# Neural-network predictions for known or invented materials (not first-principles results)

trigonal Zn8Te7S (#143), S_Zn defect; ML-r2SCAN with HSE06 band edges (remark: further charges may be stable); acceptor level (−1/0) above E_v: 1.1 eV
monoclinic Ba4Al2Ge2O11 (#5), B_Ge defect; ML-r2SCAN with HSE06 band edges (remark: further charges may be stable); acceptor level (−1/0) above E_v: 1.5 eV
hexagonal Hg3Nb2(SO4)F10 (#194), V_F defect; ML-r2SCAN+rVV10 with HSE06 band edges (remark: further charges may be stable); acceptor level (−1/0) above E_v: 2.6 eV
orthorhombic Dy2SiO4Se (#57), Li_Dy defect; ML-HSE06 hybrid DFT (remark: further charges may be stable; 4f levels left out); acceptor level (−1/0) above E_v: 0.4 eV
orthorhombic Ag3AsSe4 (#31), Ge_As defect; ML-HSE06 hybrid DFT (remark: further charges may be stable); acceptor level (−1/0) above E_v: 0.1 eV
trigonal Mg2TeSe (#156), H_Se defect; ML-r2SCAN+rVV10 with HSE06 band edges (remark: further charges may be stable); acceptor level (−1/0) above E_v: 1.3 eV
Sc4InN5 (R-3m), In on N's site; ML-r2SCAN with HSE06 band edges (remark: further charges may be stable); acceptor level (−1/0) above E_v: 1.4 eV
monoclinic CaHfSiO5 (#15), V_O defect; ML-r2SCAN with HSE06 band edges (remark: further charges may be stable); acceptor level (−1/0) above E_v: 6.1 eV
hexagonal BN (boron nitride) (#194), V_B defect; ML-HSE06 hybrid DFT (remark: further charges may be stable); acceptor level (−1/0) above E_v: 2.3 eV
tetragonal LaNbO4 (lanthanum orthoniobate) (#88), Eu_La defect; ML-r2SCAN with HSE06 band edges (remark: further charges may be stable); acceptor level (−1/0) above E_v: 3.7 eV
tetragonal PbZrO3 (lead(II) zirconate) (#140), Cr_Zr defect; ML-r2SCAN with HSE06 band edges (remark: further charges may be stable); acceptor level (−1/0) above E_v: 1.2 eV
monoclinic IrSb2 (iridium antimonide) (#14), C_Sb defect; ML-r2SCAN with HSE06 band edges (remark: further charges may be stable); acceptor level (−1/0) above E_v: 0.2 eV
triclinic C28H26CuN4O6 (#2), Zn_Cu defect; ML-r2SCAN+rVV10 with HSE06 band edges (remark: further charges may be stable); acceptor level (−1/0) above E_v: 3.0 eV
Ca4NdGdNb2O12 (P-1), Cu-on-Nd substitution; ML-DD-RSH-CAM (remark: further charges may be stable; 4f levels left out); acceptor level (−1/0) above E_v: 2.4 eV
hexagonal Li2BeGe2S6 (#194), S_Be defect; ML-HSE06 hybrid DFT (remark: further charges may be stable); acceptor level (−1/0) above E_v: 1.7 eV
triclinic Ba8Al10O5(BO3)12 (#2), Cu_Al defect; ML-r2SCAN with HSE06 band edges (remark: further charges may be stable); acceptor level (−1/0) above E_v: 2.8 eV
tetragonal SrBeSi2S6 (#140), As_S defect; ML-r2SCAN+rVV10 with HSE06 band edges (remark: further charges may be stable); acceptor level (−1/0) above E_v: 1.9 eV
chalcopyrite copper aluminium ditelluride, Br_Te defect; ML-r2SCAN+rVV10 with HSE06 band edges (remark: further charges may be stable); acceptor level (−1/0) above E_v: 1.5 eV
cubic BeSe (beryllium selenide) (#216), Li_Be defect; ML-r2SCAN with HSE06 band edges (remark: further charges may be stable); acceptor level (−1/0) above E_v: 0.5 eV
tetragonal AgInGeTe4 (#82), Ti_In defect; ML-r2SCAN+rVV10 with HSE06 band edges (remark: further charges may be stable); acceptor level (−1/0) above E_v: 1.0 eV
LiMg2AlO4 (I-42m), N on O's site; ML-DD-RSH-CAM (remark: further charges may be stable); acceptor level (−1/0) above E_v: 5.2 eV
monoclinic Rb4NaCuO3 (rubidium sodium copper oxide) (#12), N_O defect; ML-r2SCAN+rVV10 with HSE06 band edges (remark: further charges may be stable); acceptor level (−1/0) above E_v: 2.3 eV
BaLaAlHfO6 (F-43m), N on Al's site; ML-HSE06 hybrid DFT (remark: further charges may be stable); acceptor level (−1/0) above E_v: 3.1 eV
Ba2YSbO6 (Fm-3m), C on Sb's site; ML-HSE06 hybrid DFT (remark: further charges may be stable); acceptor level (−1/0) above E_v: 1.4 eV